AgYTiS4 (P21/c); ML-estimated band gap; 1.1 electron volts
CrSnTe3; ML-estimated band gap; 0.09 electron volts
CsGd$_{2}$Se$_{4}$Cu (Cmcm, orthorhombic); ML-estimated band gap; 2.0 electron volts
AlAs0.74Sb0.26; ML-estimated band gap; 1.6 electron volts
Gd$_{0.92}$Dy$_{0.08}$H$_{2}$NO$_{5}$; ML-estimated band gap; 4.9 electron volts
Nd1.9Ce0.1Ge3Te6; ML-estimated band gap; 0.06 electron volts
SnIn$_{2}$Na$_{2}$Se$_{6}$; ML-estimated band gap; 2.0 electron volts
Sr$_{3}$Ba$_{2}$KO$_{6}$; ML-estimated band gap; 5.2 electron volts